Estimates for ideal, clean interfaces

AlN(10−10) covered by Ca(001); ML-r²SCAN+rVV10 (remark: this method failed its lab check); work of separation: 1.7 J/m²
P4/mmm FeNi(101)/F-43m InP(110) interface; ML-r²SCAN+rVV10 (remark: this method failed a lab check: work of separation); work of separation: 2.1 J/m²
Fm-3m Ir(111)/P-3m1 CaO2H2(0001) interface; ML-r²SCAN+rVV10 (remark: this method failed a lab check: work of separation); work of separation: 0.6 J/m²
P6422 TaSi2(10-10)/P41212 SiO2(001) interface; ML-r²SCAN+rVV10 (remark: this method failed a lab check: work of separation); work of separation: 2.4 J/m²